Neither calculated nor measured, every value below is a machine-learned model's estimate of what the named method would find. Some random noise has been added.

Within ML-predicted HSE, the binding energy (energy cost of separating the pair) for neutral pair from neutral constituents for Ba on Ge's site next to interstitial N in zinc-blende SiGe (F-43m, an ordered alloy) comes to 2.7 eV.
For the energy of segregation (dopant at the optimal interface site minus dopant in the semiconductor) for P at a site normally held by Si at the junction of Si0.6Ca0.4O1.16N0.29 and SiGe(001) (remark: an idealized interface; a learned potential made the glass), the ML-predicted r²SCAN value is -0.4 eV.
Entry for N at an interstitial site in the interfacial region of tungsten/SiGe(110) (remark: an idealized interface): ML-predicted r²SCAN dopant segregation energy = -1.74 eV.
Q: What is the ML-predicted r2SCAN+rVV10 work of adhesion (energy per area to part the interface into relaxed surfaces, leaving the impurity where the energy is lower) for an interface holding 4.9 F atoms per square nanometre between bismuth(0001) and tantalum nitride (10-10) (tungsten carbide structure) (remark: this method has passed no lab check, and failed one on pairs that react)? A: 0.5 J/m².
The short answer is that the ML-predicted r²SCAN best-site segregation energy for S substituting for Si at the buried interface of titanium-covered SiGe(110) (remark: an idealized interface) is -3.1 eV.
If ML-predicted r²SCAN is used for an interface between iron tetraboride (relaxed from COD 1512396) and SiGe(001) containing In occupying one Si site (remark: an idealized interface), the resulting dopant segregation energy is -1.65 eV.
Estimated complex binding energy (neutral pair from neutral constituents, positive = bound) for a palladium-for-nitrogen substitution paired with a gallium-for-silicon substitution in sinoite (disilicon dinitride oxide) (ML-predicted HSE): about 2.0 eV.
Based on ML-predicted r²SCAN, the bulk-to-interface segregation energy for Bi at a site normally held by Si at the plane of contact between erbium and silicon(110) (remark: an idealized interface) is estimated at -2.6 eV.
In this work, the binding energy (positive if they attract) (between neutral defects) for the (O_{As}–Liᵢ) defect complex in AlAs at the ML-predicted HSE level is 0.2 eV.
According to ML-predicted r2SCAN+rVV10, the relaxed separation energy per unit area for the chromium(110)/sodium oxide (111) (antifluorite structure) boundary decorated with a sheet density of 1.9e14 O atoms per cm² (remark: this method failed a lab check: a work of adhesion's change between two substrates) equals about 0.5 J/m².
The value we adopt for the ML-predicted r²SCAN segregation energy (best interface site versus semiconductor bulk, negative values favour pile-up) of S on the Si sublattice at the interface between Er5Si3 (Mn5Si3 type) and silicon(001) (remark: an idealized interface) is -3.0 eV.
For the association energy (> 0 is attractive) for neutral pair from neutral constituents for a defect pair of Sr at the Si position and vanadium at the Si position in zinc blende SiGe (an ordered alloy), the ML-predicted HSE value is 1.0 eV.
The ML-predicted HSE value of the stepwise interstitial binding energy for the complex formed when interstitial Hf joins a single Zn4V defect in diamond-cubic Ge (Fd-3m) (remark: all defects neutral) is about 2.6 eV.
Checked the ML-predicted HSE E_b (energy released on pairing) for neutral pair from neutral constituents for zinc-site bismuth paired with a vanadium interstitial in ZnO and got 0.6 eV.
